{"compound": "BaMgGa3", "space_group": "I-4m2", "method": "ML-r2SCAN", "absorption cross section per unit volume of a small sphere in water from 700 to 1350 nm [μm²/μm³]": 5.61}
{"compound": "Ga3Ru2Sr2", "space_group": "No. 12", "method": "ML-r2SCAN", "11 component of the elastic stiffness tensor in Voigt notation [GPa]": 93}
{"compound": "calcium ruthenium trioxide", "space_group": "No. 11", "system": "(011) surface", "method": "ML-r2SCAN", "occupied surface-state energy referenced to the valence band top [eV]": 0.424}
{"compound": "calcium iodide", "space_group": "No. 186", "method": "ML-r²SCAN+rVV10", "Debye temperature from the first moment of the phonon density of states [K]": 196}
{"compound": "C16Li11Cl2SP", "space_group": "P-1", "method": "ML-r²SCAN+rVV10 shifted to the HSE06 gap", "direct optical absorption coefficient α at λ = 589 nm [per μm]": 0.1}
{"compound": "AuInSe4", "space_group": "C2/m", "method": "ML-r²SCAN+rVV10", "absorptive part of the interband relative permittivity at 0.75 eV": 9.5}
{"compound": "SrMg17CuW3O28", "space_group": "P42mc", "system": "at 300 K", "method": "ML-r2SCAN", "CV/V [MJ/(m³ K)]": 3.02}
{"compound": "CdO3Po", "space_group": "No. 61", "method": "ML-r2SCAN", "net magnetization [μB/atom]": 0.000}
{"compound": "Fe2Ga2Si", "space_group": "No. 139", "method": "ML-r2SCAN", "reflectance at a wavelength of 450 nm [%]": 46.4}
{"compound": "Ba3O9Ru2Zn", "space_group": "No. 194", "method": "ML-r²SCAN+U", "in-plane electron effective mass m*ab [m_0]": 4.5}
{"compound": "AlAsO7Sc2", "space_group": "No. 160", "system": "at 300 K", "method": "ML-r2SCAN", "median heat-carrier lifetime [ps]": 7.8}
{"compound": "Cu3Ge5", "space_group": "No. 123", "method": "ML-r2SCAN", "absorption cross section per unit volume of a small sphere in water from 700 to 1350 nm [μm²/μm³]": 1.74}